Surrogate-model predictions

4H-carborundum, substitutional vanadium on the Si site paired with substitutional vanadium on the Si site; ML-HSE06; binding energy (energy released on pairing) for vanadium_Si⁰ + vanadium_Si⁺ → (vanadium_Si-vanadium_Si)⁺ 0.33 eV